Formula  Symmetry  System  Functional  Remark  Result
Mg₃Hg₆Te₂Se₆S  C2/m, no. 12  -  ML-DFT-r2SCAN  -  hole mass 0.66 mₑ
Co₃AuN  Pm3̄m, no. 221  -  ML-DFT-r2SCAN  -  bulk modulus B 222 GPa
Ra₂MnNpO₆  Fm3̄m, no. 225  at 300 K  ML-r2SCAN+U  -  k_L (no isotope scattering) 4.0 W/(m·K)
MgS0.4375Se0.5Te0.0625/Zn0.5625Cd0.1875Mg0.25S0.4375Se0.125Te0.4375 on Zn0.75Cd0.25Se(001)  -  -  ML-HSE06 with spin–orbit coupling  this method failed a lab check  conduction band offset ΔE_c (positive if lower in MgS₀.₄₃₇₅Se₀.₅Te₀.₀₆₂₅) -0.32 eV
(1 0 1̄)-oriented BaCuVO₄ surface  P2₁, no. 4  -  ML-r2SCAN+U  -  ionization potential 5.03 eV
LiYSc₂S₇  P1̄, no. 2  substitutional F on the S site  ML-DFT-HSE06  further charges may be stable  E(+/0) - E_VBM 1.48 eV
interface of In₀.₀₆₂₅Ga₀.₉₃₇₅As with Al₀.₃₇₅Ga₀.₆₂₅As grown on GaAs(001)  -  -  ML-HSE06 with spin–orbit coupling  this method failed a lab check  conduction band offset ΔE_c (positive if lower in In₀.₀₆₂₅Ga₀.₉₃₇₅As) 0.39 eV
TaAsS  Immm, no. 71  -  ML-r2SCAN+rVV10  -  bulk modulus B 136 GPa
amorphous Zr34Ba28Li28Si10 oxide  -  -  ML-r2SCAN+rVV10  a learned potential made the glass  Young's modulus of elasticity 69 GPa
triclinic HfZrO₄ (001) [baddeleyite (001)] on top of cubic ZnSe (110)  -  -  ML-r2SCAN+rVV10 with HSE06 band edges  -  valence band offset ΔE_v (positive if lower in ZnSe) -2.33 eV
P6/mmm YGa2(11-20) on I41/amd TiO2(112)  -  -  ML-r2SCAN+rVV10  this method failed a lab check  ideal work of separation (W_sep) 1.45 J/m²
BaAl₂O₃(TeO₃)  P2₁2₁2₁, no. 19  (0 0 1) surface plane  ML-DFT-r2SCAN  -  ionization potential 5.53 eV